| formula | space group | system | functional | remark | result |
|---|---|---|---|---|---|
| tetragonal Co₅Mn₄Fe | P4/mmm | - | ML-r2SCAN | - | DOS at the Fermi level 0.58 per eV per atom |
| tetragonal CaPtZnSi₂ | I-4m2 | - | ML-r2SCAN | - | transverse acoustic velocity 2.8 km s⁻¹ |
| cubic ordered In₀.₂₅Ga₀.₇₅P | P-43m | Y_{Ga} defect, at the defect's most favorable μ limit | ML-r²SCAN with HSE06 band edges | further charges may be stable | formation energy in the +2 charge state with the Fermi level at the valence band maximum 3.0 eV |
| tetragonal Ba₂ZrO₄(001) on a cubic LaAlO₃(110) substrate | - | - | ML-r²SCAN+rVV10 | - | interface dipole potential -1.1 eV |